Output of a DFT surrogate for materials that may not exist:

Formula  Space group  System  Theory  Ionization potential (IP) [eV]
Pb3O(OH)2Br2 (0 0 1) surface  C2/m, No. 12  from the bulk band edges  ML-HSE06  6.81